# Surrogate-model predictions for materials that may not exist (not first-principles results)

SrAu4Si2 in P42/mnm by ML-DFT-r2SCAN => speed of longitudinal sound waves 3.59 km/s
Al2 Au1 in Cmcm by ML-DFT-r2SCAN => speed of longitudinal sound waves 4.57 km/s
Au1 O2 Rh1 S2 in Cmmm by ML-DFT-r2SCAN => speed of longitudinal sound waves 4.49 km/s
Au2 Ga1 Ti1 in Fm-3m by ML-DFT-r2SCAN => speed of longitudinal sound waves 3.66 km/s
CrV6Sb3O24 in R3 by ML-r2SCAN+U => speed of longitudinal sound waves 4.94 km/s
Sr4Bi2O in I4mm by ML-r2SCAN+rVV10 => speed of longitudinal sound waves 3.58 km/s
In1 Mg1 Sc2 in Cmcm by ML-DFT-r2SCAN => speed of longitudinal sound waves 5.12 km/s
As4 Hf1 Pt3 Ti2 Zr1 in R3m by ML-DFT-r2SCAN => speed of longitudinal sound waves 4.59 km/s
Al1 Sn2 Y2 in Immm by ML-DFT-r2SCAN => speed of longitudinal sound waves 4.57 km/s
Ba1 Ga1 Ge2 Si1 Sr3 in Fddd by ML-DFT-r2SCAN => speed of longitudinal sound waves 4.08 km/s
In1 Mg1 S4 Sc1 in P-4m2 by ML-r2SCAN+rVV10 => speed of longitudinal sound waves 5.66 km/s
Mg1 Pd2 Sb2 Zr1 in P-3m1 by ML-r2SCAN+rVV10 => speed of longitudinal sound waves 4.33 km/s
Br4 S1 Sb4 Te3 in P1 by ML-r2SCAN+rVV10 => speed of longitudinal sound waves 2.50 km/s
NiRuSn2 in P4/mmm by ML-DFT-r2SCAN => speed of longitudinal sound waves 4.83 km/s
Al3 C1 Sc3 in Fd-3m by ML-DFT-r2SCAN => speed of longitudinal sound waves 7.94 km/s
Ni(IO3)2·4H2O in P21/c by ML-r2SCAN+rVV10 => speed of longitudinal sound waves 4.05 km/s
BaFe2(SiO4)2 in P1 by ML-r2SCAN+U => speed of longitudinal sound waves 4.85 km/s
Ge3 Ho4 Lu2 Se3 in Pm by ML-DFT-r2SCAN => speed of longitudinal sound waves 4.15 km/s
Ba3 Ca1 Ge2 in Pnma by ML-DFT-r2SCAN => speed of longitudinal sound waves 3.12 km/s
LaPtAg2 in P63 by ML-DFT-r2SCAN => speed of longitudinal sound waves 3.41 km/s
H5ReO6 in C2/m by ML-DFT-r2SCAN => speed of longitudinal sound waves 2.98 km/s
Co9 Np12 Si3 Ta4 in Amm2 by ML-DFT-r2SCAN => speed of longitudinal sound waves 3.63 km/s
Cd4 Te5 Zn1 in P3m1 by ML-r2SCAN+rVV10 => speed of longitudinal sound waves 3.33 km/s
Ni1 Pd2 Sr2 in Immm by ML-DFT-r2SCAN => speed of longitudinal sound waves 3.84 km/s
Sr5Ru4Al in P4/mmm by ML-DFT-r2SCAN => speed of longitudinal sound waves 3.75 km/s
Co1 Si1 Sm1 in P4/nmm by ML-DFT-r2SCAN => speed of longitudinal sound waves 4.55 km/s
Ag1 Au1 O4 Os1 in Imma by ML-DFT-r2SCAN => speed of longitudinal sound waves 3.70 km/s
Ca2Zn3GaGe4 in P-4m2 by ML-DFT-r2SCAN => speed of longitudinal sound waves 4.31 km/s
P12H14Br2I4N2Sn in P21/c by ML-r2SCAN+rVV10 => speed of longitudinal sound waves 2.66 km/s
At4 Rb2 Zn1 in Pnma by ML-r2SCAN+rVV10 => speed of longitudinal sound waves 2.07 km/s
Ge2 In3 La3 Pd1 in P-62m by ML-DFT-r2SCAN => speed of longitudinal sound waves 3.96 km/s
Bi1 O9 Sr2 Tl1 Y2 in P21/c by ML-DFT-r2SCAN => speed of longitudinal sound waves 5.69 km/s